README: all listed values are machine-learned estimates of what the stated method would give and should not be cited as calculations or measurements. Some random noise has been added.

Modelling a pair made of Ag on a lattice site and a Nb interstitial in diamond cubic silicon with estimated HSE06, one finds that the binding energy (neutral defects, > 0 is attractive) is 1.6 eV.
Estimated pair binding energy for neutral defects (energy cost of separating the pair) for the Mn$_{\mathrm{i}}$–Mn$_{\mathrm{i}}$ center in zinc-blende ZnS (F-43m) (estimated HSE06): about 2.3 eV.
This section concerns Ti(0001) on Ti-terminated Ti5Si3(10-11) with Cl at 1/2 monolayer coverage trapped beneath the film (remark: not checked against measurements), whose relaxed adhesion energy (work per area to split the interface, minimized over which surface keeps the impurity) in estimated r2SCAN is 0.8 J m-2.
The estimated HSE06 data give the E$_b$ (neutral pair from neutral constituents, positive = bound) for the (Re$_{In}$ + Sn$_{In}$) complex in bixbyite indium(III) oxide as about -0.8 eV.
Going by estimated r2SCAN, the relaxed interfacial work of separation for VN(001) coated with Pt(111), with H at 0.50 monolayer coverage at the boundary (remark: not checked against measurements) should be 1.0 J m-2.
Here the segregation energy (best interface site versus semiconductor bulk, negative values favour pile-up) for Mo at an interstitial site in the interfacial region of YPd3/Si(001) (remark: an idealized interface) is given by estimated r2SCAN as -1.7 eV.
For reference, the estimated HSE06 interstitial-to-cluster binding energy for the defect in Ge (germanium) made by adding one B atom in an interstitial position to a monovacancy with one Al substituted in its first shell (remark: all defects neutral) is 5.3 eV.
The predicted energy of segregation (dopant at the optimal interface site minus dopant in the semiconductor) for an interstitial Li atom at the interface that Si(111) forms with Zr2Cu (relaxed from COD 1524981) (remark: an idealized interface), using estimated r2SCAN, is about -0.48 eV.
What does estimated r2SCAN give for the energy of segregation (dopant at the optimal interface site minus dopant in the semiconductor) of the Cr3Ge/SiGe(001) heterointerface hosting one Ni atom in an interstitial position (remark: an idealized interface)? -2.14 eV.
In this work, the interface segregation energy (lowest-energy interface site minus semiconductor bulk site) for C at an interstitial site in the interfacial region of a-AlLaO3/Ge(001) (remark: an idealized interface; a learned potential made the glass) at the estimated r2SCAN level is about -1.2 eV.
The estimated HSE06 result for the complex binding energy (neutral defects, energy cost of separating the pair) of a Cd-for-Si substitution neighboring a Ba-for-Si substitution in zircon-type ZrSiO4 is 0.8 eV.
The entry for a Zr_i-Mn_Ge pair in zinc blende Si0.5Ge0.5 (chemically ordered alloy) records the estimated HSE06 binding energy of the complex for neutral pair from neutral constituents (> 0 is attractive) as about 2.4 eV.
We report the estimated r2SCAN interfacial segregation energy for Ni at an interstitial site at the boundary between Si(001) and a film of Ti (remark: an idealized interface) as about -1.6 eV.
For Se on Si's site next to interstitial Au in zinc-blende SiGe (F-43m, an ordered alloy), estimated HSE06 gives the binding energy (positive if they attract) (between neutral defects) as 1.5 eV.
In the estimated r2SCAN description of the Ga(010)-on-WSi-terminated W5Si3(110) interface carrying 12.9 atoms of Cl per square nanometre (remark: not checked against measurements), the work of separation (relaxed, with the impurity staying on whichever surface gives the lower energy) is 0.94 J m-2.
